{"formula": "Mg3SiO5", "sg": "P63mc", "xc": "ML-r2SCAN meta-GGA", "density [g/cm³]": 3.2}
{"formula": "La2YCu2", "sg": "P4/mbm", "xc": "ML-r2SCAN meta-GGA", "density [g/cm³]": 6.3}
{"formula": "SnGa2ZnN4", "sg": "Pmn21", "xc": "ML-r2SCAN meta-GGA", "density [g/cm³]": 6.4}
{"formula": "Ag2InAlTe2S2", "sg": "I-4", "xc": "ML-HSEsol", "density [g/cm³]": 5.3}
{"formula": "ScCoNO", "sg": "P-3m1", "xc": "ML-r2SCAN+rVV10", "density [g/cm³]": 5.2}
{"formula": "KTeReO7", "sg": "Pm", "xc": "ML-r2SCAN+U+rVV10", "density [g/cm³]": 5.4}
{"formula": "NiGa3ZrHf", "sg": "R3m", "xc": "ML-r2SCAN meta-GGA", "density [g/cm³]": 9}
{"formula": "Au2YTh3H12", "sg": "P-4m2", "xc": "ML-r2SCAN meta-GGA", "density [g/cm³]": 10}
{"formula": "Ba3Sc19Zn2Ir15", "sg": "P21/m", "xc": "ML-r2SCAN meta-GGA", "density [g/cm³]": 9.0}
{"formula": "K3Na3B13H12I7", "sg": "C222", "xc": "ML-r2SCAN meta-GGA", "density [g/cm³]": 2.7}
{"formula": "In2NbMgRbSbO9", "sg": "P-1", "xc": "ML-r2SCAN meta-GGA", "density [g/cm³]": 5.0}
{"formula": "NbCrO3", "sg": "Amm2", "xc": "ML-r2SCAN+rVV10", "density [g/cm³]": 5.5}
{"formula": "LuIn2C2", "sg": "Pbam", "xc": "ML-r2SCAN meta-GGA", "density [g/cm³]": 8.3}
{"formula": "Ba9Ca3B12Te2Pb2O36", "sg": "P-1", "xc": "ML-r2SCAN+rVV10", "density [g/cm³]": 5.0}
{"formula": "CsAg2VSe3Te", "sg": "Cc", "xc": "ML-r2SCAN meta-GGA", "density [g/cm³]": 5.0}
{"formula": "Si12H16CdY2O8", "sg": "Fmm2", "xc": "ML-r2SCAN+rVV10", "density [g/cm³]": 2.3}